These calculated values have been blurred a little, so none is exact

formula  space group  case  theory  binding energy of the complex formed via Si_Hf(0) + Sr_Hf(-2) → Si_Hf–Sr_Hf(-2) [eV]
HfZrO4  Pc  nearest-neighbor pair of substitutional Sr on the Hf sublattice and Si on the Hf site, an ordered alloy  approximate HSE06  0.3